A fitted model's guesses for real and hypothetical materials (not first-principles results):

A Rb-on-Li antisite in Rb2Li14Pb3O14 (Immm, orthorhombic) was studied in ML-r²SCAN with HSE06 band edges (remark: further charges may be stable), where its transition level above valence band (+1/0) equals 1.13 eV.
A La_Sr center in Ba3Sr3As2N2 (P2221) was studied in ML-r²SCAN+rVV10 with HSE06 band edges (remark: further charges may be stable), where its transition level above valence band (+1/0) equals 1.43 eV.
A Cl_O center in AgAlO2 (P63/mmc) was studied in ML-r²SCAN with HSE06 band edges (remark: further charges may be stable), where its transition level above valence band (+1/0) equals 2.79 eV.
Within ML-HSE06, Sb on Ge's site in Ge5Si11 (P1) (remark: further charges may be stable) is found to have a transition level above valence band (+1/0) of 1.05 eV.